Compound  Space group  Case  Method  Remark  Result
LuOsPd  P-1  -  ML-DFT (r2SCAN)  -  modulus of rigidity 54 GPa
Be₂Fe contact on GaN (101̄0)  -  -  ML-r²SCAN with HSE06 band edges  this method failed a lab check  electron injection barrier 0.74 eV
wurtzite-derived Zn₃WN₄  -  vacancy-mediated Zn self-diffusion, ion charge: 2, path: the easiest  ML-r²SCAN on a learned potential's paths  -  migration energy ΔE_m 1.20 eV
GeO₂-TiO₂ glass (molar ratio 67:33)  -  -  ML-r²SCAN with HSE06's shift  a learned potential made the glass; this method failed a lab check  estimated band gap energy by the Tauc method 4.71 eV
K₀.₅Na₀.₅NbO₃/KTa₀.₅Sb₀.₅O₃ interface, strained to La₀.₅Bi₀.₅LuO₃ (001)  -  -  an ML model of a dielectric-dependent hybrid+SOC  this method failed a lab check  conduction band offset of KTa₀.₅Sb₀.₅O₃ with respect to K₀.₅Na₀.₅NbO₃ 1.09 eV
amorphous W61Zn20B19 oxide  -  -  ML-r²SCAN with HSE06's shift  a learned potential made the glass; this method failed a lab check  estimated band gap energy by the Tauc method 4.25 eV
Na8Cd  I4/mmm  (112) surface  ML-DFT (r2SCAN)  -  WF 2.70 eV
cubic Lu₂CdH₄O₄  P23, #195  -  ML-r²SCAN+rVV10  -  bulk elastic modulus 73 GPa
tetragonal La₆YMg₁₉AlZn₁₀  P4̄m2, #115  -  ML-DFT (r2SCAN)  -  ħω_p 2.68 eV
InAlAs (In fraction 0.0625)/Al₀.₅₆₂₅Ga₀.₄₃₇₅As₀.₀₆₂₅Sb₀.₉₃₇₅ interface, strained to GaSb (001)  -  -  ML-HSE06+SOC  this method failed a lab check  valence band offset of In₀.₀₆₂₅Al₀.₉₃₇₅As with respect to Al₀.₅₆₂₅Ga₀.₄₃₇₅As₀.₀₆₂₅Sb₀.₉₃₇₅ -0.54 eV
Si3Bi2Sb6  R-3m  Sb migration by the vacancy mechanism, path: the easiest  ML-r²SCAN+rVV10 on a learned potential's paths  -  migration energy ΔE_m 0.83 eV
ScP on ZnO(10-10)  -  -  ML-r²SCAN with HSE06 band edges  this method failed a lab check  electron injection barrier -0.10 eV
SiGe (Ge fraction 0.375)/GaAsSb (Sb fraction 0.5625) interface, strained to Ge (110)  -  -  ML-HSE06+SOC  this method failed a lab check  valence band offset of Si₀.₆₂₅Ge₀.₃₇₅ with respect to GaAs₀.₄₃₇₅Sb₀.₅₆₂₅ -0.54 eV
Cs2HYBr4Cl2  I4/mmm  (103) surface  ML-r²SCAN+rVV10  -  surface formation energy 0.20 J/m2
Ti₃Pt₅ contact on Ge (110)  -  -  ML-r²SCAN with HSE06 band edges  this method failed a lab check  electron injection barrier 0.56 eV
K4Mn3O8  R32  -  ML-r²SCAN+U  without LO-TO splitting  highest optical phonon frequency at Γ 727 cm-1
hexagonal RbWO₃  P6₃/mmc, #194  (112̄0) surface plane  ML-DFT (r2SCAN)  -  WF 3.25 eV
amorphous Al67Ta18Si13Sr2 oxide  -  -  ML-DFT (r2SCAN)  a learned potential made the glass  estimated electronic gap counting tail states 3.97 eV
SiGe (Ge fraction 0.78125)/SiGe (Ge fraction 0.46875) interface, strained to Si₀.₀₆₂₅Ge₀.₉₃₇₅ (001)  -  -  ML-HSE06+SOC  this method failed a lab check  conduction band offset of Si₀.₅₃₁₂₅Ge₀.₄₆₈₇₅ with respect to Si₀.₂₁₈₇₅Ge₀.₇₈₁₂₅ -0.34 eV
monoclinic BaZn₂As₂Pd₂Rh₃  P2₁/m, #11  (013) surface plane  ML-DFT (r2SCAN)  -  surface formation energy 1.09 J/m2
Cr3Si on 4H-SiC(000-1)  -  -  ML-DFT (r2SCAN)  -  specific interface energy γ_i 2.74 J/m2
rhombohedral PbBiAuS₃  R3m, #160  -  ML-r²SCAN and r²SCAN+rVV10  -  static k value 40.7
monoclinic Y₂MgSiO₆  C2/c, #15  -  ML-r²SCAN+U  -  ΔH_f -3.54 eV atom⁻¹
Pnma SrRuO3(010) on F-43m NdPdBi(100)  -  -  ML-r²SCAN+rVV10  this method failed a lab check  work of separation per unit area 2.36 J/m2
Y12Zr9Al3Cr4Ge8  P-62m  -  ML-DFT (r2SCAN)  -  bulk elastic modulus 84 GPa
cubic nickel monosilicide (NiSi)  P2₁3, #198  -  ML-r²SCAN, quasi-harmonic to first order  -  direction-averaged linear expansion coefficient α_L(300 K) computed with the r2SCAN functional 13.7 ppm/K
orthorhombic Na₃Ga₂SiSn₆  Pna2₁, #33  -  ML-DFT (r2SCAN)  -  ħω_p 2.85 eV
triclinic C₂₈H₁₆Cu₂FeN₁₂  P1̄, #2  S substitutional on N  ML-r²SCAN+rVV10 with HSE06 band edges  further charges may be stable  (0/1+) CTL above the VBM 1.17 eV
tetragonal YSi₂ (103)/hexagonal CdS (101̄0) junction  -  -  ML-r²SCAN+rVV10  this method failed a lab check  work of separation per unit area 0.72 J/m2
rhombohedral KLa₂P  R3̄m, #166  -  ML-DFT (r2SCAN)  -  ΔH_f -0.83 eV atom⁻¹
cubic tin selenide (SnSe)  F4̄3m, #216  Sb substitutional on Sn  ML-hybrid DFT (HSE06)  further charges may be stable  (0/1+) CTL above the VBM 0.62 eV
amorphous SiO₂/HfO₂ with a mixed-oxide dipole layer (50% Na, 50% In, 3.6×10¹⁴ cations/cm²)  -  -  ML-DFT (r2SCAN)  a learned potential made the glass; this method failed a lab check; the HfO2 is largely crystalline  ΔV_th -0.987 V